## non-crystalline Ga₀.₁₄Ge₀.₁₈Te₀.₃₈S₀.₃
ML-r2SCAN+rVV10 results
remark: a learned potential made the glass
formation energy: -0.2 eV atom⁻¹

## non-crystalline Te₀.₅₇B₀.₃₁Pb₀.₁₂O₁.₇₂₅
ML-r2SCAN+rVV10 results
remark: a learned potential made the glass
formation energy: -1.5 eV atom⁻¹

## non-crystalline In₀.₁₄Sn₀.₀₅As₀.₁₂Se₀.₆₉
ML-r2SCAN+rVV10 results
remark: a learned potential made the glass
formation energy: -0.2 eV atom⁻¹

## a-Co₀.₈₄Fe₀.₁P₀.₀₆
ML-r2SCAN results
remark: a learned potential made the glass
formation energy: 0.0 eV atom⁻¹

## a-Fe₀.₆Co₀.₀₈Zr₀.₀₇B₀.₂₅
ML-r2SCAN results
remark: a learned potential made the glass
formation energy: 0.0 eV atom⁻¹

## non-crystalline Si₀.₅₆W₀.₂₃Ba₀.₁₄La₀.₀₇O₂.₀₅₅
ML-r2SCAN+rVV10 results
remark: a learned potential made the glass
formation energy: -2.9 eV atom⁻¹

## non-crystalline Ni₀.₆₄Pd₀.₁₆P₀.₀₇N₀.₁₃
ML-r2SCAN results
remark: a learned potential made the glass
formation energy: 0.0 eV atom⁻¹

## non-crystalline Ti₀.₅₂In₀.₃Sn₀.₁₈O₁.₈₅
ML-r2SCAN+rVV10 results
remark: a learned potential made the glass
formation energy: -2.6 eV atom⁻¹

## a-Hf₀.₅₈Ag₀.₃₃Ge₀.₀₉
ML-r2SCAN+rVV10 results
remark: a learned potential made the glass
formation energy: 0.0 eV atom⁻¹

## a-W₀.₇₉Mo₀.₂₁
ML-r2SCAN results
remark: a learned potential made the glass
formation energy: 0.4 eV atom⁻¹

## amorphous Si62Ta38 oxide
ML-r2SCAN+rVV10 results
remark: a learned potential made the glass
formation energy: -3.0 eV atom⁻¹

## non-crystalline B₀.₅₅K₀.₂Si₀.₁₇Mg₀.₀₈O₁.₃₄₅
ML-r2SCAN+rVV10 results
remark: a learned potential made the glass
formation energy: -2.6 eV atom⁻¹

## non-crystalline Ta₀.₄₇Si₀.₅₃ (2.564 g/cc)
ML-r2SCAN+rVV10 results
remark: a learned potential made the glass
formation energy: 0.0 eV atom⁻¹

## non-crystalline HfZrOxNy (Hf:Zr = 64:36, O:N = 66:34)
ML-r2SCAN+rVV10 results
remark: a learned potential made the glass
formation energy: -3.0 eV atom⁻¹

## non-crystalline Si₀.₆₄Ca₀.₃₆O₁.₆₄
ML-r2SCAN+rVV10 results
remark: a learned potential made the glass
formation energy: -3.1 eV atom⁻¹

## non-crystalline Ge₀.₆₂Al₀.₁₆Si₀.₁₆Nb₀.₀₆O₁.₉₅
ML-r2SCAN+rVV10 results
remark: a learned potential made the glass
formation energy: -2.2 eV atom⁻¹

## non-crystalline In₀.₈₅Hf₀.₀₇Zr₀.₀₈O₁.₅₇₅
ML-r2SCAN+rVV10 results
remark: a learned potential made the glass
formation energy: -2.1 eV atom⁻¹

## non-crystalline HfSiAlOxNy (Hf:Si:Al = 52:38:10, O:N = 50:50)
ML-r2SCAN+rVV10 results
remark: a learned potential made the glass
formation energy: -2.4 eV atom⁻¹

## amorphous Fe42B51W7
ML-r2SCAN results
remark: a learned potential made the glass
formation energy: 0.0 eV atom⁻¹

## amorphous Fe63P18Ti10B9
ML-r2SCAN results
remark: a learned potential made the glass
formation energy: -0.2 eV atom⁻¹

## non-crystalline Co₀.₅₂Si₀.₂₆B₀.₂₂
ML-r2SCAN results
remark: a learned potential made the glass
formation energy: -0.2 eV atom⁻¹

## non-crystalline Si₀.₇₉S₀.₂₁
ML-r2SCAN+rVV10 results
remark: a learned potential made the glass
formation energy: 0.0 eV atom⁻¹

## non-crystalline B₀.₅₅Si₀.₂₃Na₀.₁₂Hf₀.₁O₁.₅₄₅
ML-r2SCAN+rVV10 results
remark: a learned potential made the glass
formation energy: -2.8 eV atom⁻¹

## non-crystalline Al₀.₆Y₀.₃₁W₀.₀₉O₁.₆₃₅
ML-r2SCAN+rVV10 results
remark: a learned potential made the glass
formation energy: -3.3 eV atom⁻¹